Predictions of a model fitted to DFT for possibly hypothetical materials (not calculations)

We ran ML-r2SCAN+rVV10 on rhombohedral KPrS2(10-14) deposited on hexagonal yttrium diboride (10-11) (remark: this method failed a lab check) and found that its work of separation is 1.1 J/m².
We ran ML-r2SCAN+rVV10 on Fd-3m MgAl2O4(100) on Pm-3n V3Sn(100) (remark: this method failed a lab check) and found that its work of separation is 3.1 J/m².
We ran ML-r2SCAN+rVV10 on orthorhombic lead zirconate (001) deposited on rhombohedral BiAlO3(11-20) (remark: this method failed a lab check) and found that its work of separation is 1.7 J/m².
When cubic potassium chloride (110) deposited on hexagonal silver aluminate (10-10) is calculated with ML-r2SCAN+rVV10 (remark: this method failed a lab check), the work of separation is 0.4 J/m².
We ran ML-r2SCAN+rVV10 on cubic gadolinium oxide (110) deposited on hexagonal silicon nitride (10-10) (remark: this method failed a lab check) and found that its work of separation is 2.8 J/m².
When hexagonal ThNi2(10-11) deposited on CaSn2O5(100) (P-1) is calculated with ML-r2SCAN+rVV10 (remark: this method failed a lab check), the work of separation is 3.5 J/m².
We ran ML-r2SCAN+rVV10 on cubic copper(111) deposited on cubic strontium oxide (100) (remark: this method failed a lab check) and found that its work of separation is 0.8 J/m².
We ran ML-r2SCAN+rVV10 on cubic lithium sulfide (110) deposited on tetragonal silver tetrafluoroaurate (101) (remark: this method failed a lab check) and found that its work of separation is 1.4 J/m².
When cubic scandium monoselenide (100) deposited on triclinic HZO(101) [baddeleyite (-101)] is calculated with ML-r2SCAN+rVV10 (remark: this method failed a lab check), the work of separation is 1.3 J/m².
We ran ML-r2SCAN+rVV10 on orthorhombic barium metaplumbate (110) deposited on tetragonal copper indium sulfide (110) (remark: this method failed a lab check) and found that its work of separation is 1.3 J/m².
We ran ML-r2SCAN+rVV10 on rhombohedral RbTmS2(10-11) deposited on trigonal BaMg2As2(0001), coincidence cell 2 (remark: this method failed a lab check) and found that its work of separation is 0.5 J/m².
We ran ML-r2SCAN+rVV10 on Fd-3m C(100) on R-3c Fe2O3(01-12) (remark: this method failed a lab check) and found that its work of separation is 3.5 J/m².
We ran ML-r2SCAN+rVV10 on cubic lithium bromide (100) deposited on hexagonal silicon nitride (0001) (remark: this method failed a lab check) and found that its work of separation is 1.2 J/m².
We ran ML-r2SCAN+rVV10 on orthorhombic zirconium digermanide (010) deposited on cubic germanium(100), coincidence cell 4 (remark: this method failed a lab check) and found that its work of separation is 2.1 J/m².
We ran ML-r2SCAN+rVV10 on cubic dirhodium phosphide (110) deposited on orthorhombic titanium monosilicide (001) (remark: this method failed a lab check) and found that its work of separation is 3.4 J/m².
We ran ML-r2SCAN+rVV10 on R-3m Y2C(0001) on Fm-3m SrO(100) (remark: this method failed a lab check) and found that its work of separation is 0.8 J/m².
When hexagonal titanium(0001) deposited on tetragonal tin(IV) fluoride (001) is calculated with ML-r2SCAN+rVV10 (remark: this method failed a lab check), the work of separation is 4.9 J/m².
When cubic MgAg(100) deposited on tetragonal HgCdTe2(100) [zincblende (110)] is calculated with ML-r2SCAN+rVV10 (remark: this method failed a lab check), the work of separation is 1.2 J/m².
We ran ML-r2SCAN+rVV10 on cubic aluminum arsenide (110) deposited on cubic LaPt2(110) (remark: this method failed a lab check) and found that its work of separation is 2.0 J/m².
When cubic sodium iodide (100) deposited on orthorhombic AlInN2(100) [wurtzite (11-20)] is calculated with ML-r2SCAN+rVV10 (remark: this method failed a lab check), the work of separation is 0.7 J/m².
When trigonal platinum diselenide (0001) deposited on tetragonal cadmium tin phosphide (100) is calculated with ML-r2SCAN+rVV10 (remark: this method failed a lab check), the work of separation is 0.3 J/m².
When monoclinic LSO(10-1) deposited on cubic aluminum antimonide (110) is calculated with ML-r2SCAN+rVV10 (remark: this method failed a lab check), the work of separation is 0.9 J/m².
We ran ML-r2SCAN+rVV10 on orthorhombic nickel monoboride (010) deposited on cubic gallium nitride (110) (remark: this method failed a lab check) and found that its work of separation is 1.8 J/m².
When R-3c AlF3(01-12) on R-3m Bi2Te2Se(0001), fit 2 is calculated with ML-r2SCAN+rVV10 (remark: this method failed a lab check), the work of separation is 0.2 J/m².
We ran ML-r2SCAN+rVV10 on cubic platinum(100) deposited on tetragonal Mg2NF(001), coincidence cell 2 (remark: this method failed a lab check) and found that its work of separation is 1.9 J/m².
We ran ML-r2SCAN+rVV10 on hexagonal chromium aluminum carbide (0001) deposited on tetragonal CZTS(001), coincidence cell 3 (remark: this method failed a lab check) and found that its work of separation is 3.2 J/m².
When cubic barium zirconate (110) deposited on tetragonal lanthanum copper oxyselenide (100) is calculated with ML-r2SCAN+rVV10 (remark: this method failed a lab check), the work of separation is 1.0 J/m².
When cubic HoTl(110) deposited on tetragonal CuBS2(101) is calculated with ML-r2SCAN+rVV10 (remark: this method failed a lab check), the work of separation is 1.9 J/m².
When rhombohedral gallium oxide (0001) deposited on cubic sodium bromide (100) is calculated with ML-r2SCAN+rVV10 (remark: this method failed a lab check), the work of separation is 0.8 J/m².
We ran ML-r2SCAN+rVV10 on tetragonal copper gallium diselenide (101) deposited on orthorhombic palladium disulfide (001) (remark: this method failed a lab check) and found that its work of separation is 0.3 J/m².
When tetragonal yttrium tetraboride (110) deposited on rhombohedral RbLaS2(10-14) is calculated with ML-r2SCAN+rVV10 (remark: this method failed a lab check), the work of separation is 1.4 J/m².
When cubic potassium tantalate (110) deposited on orthorhombic silicon diselenide (100) is calculated with ML-r2SCAN+rVV10 (remark: this method failed a lab check), the work of separation is 0.2 J/m².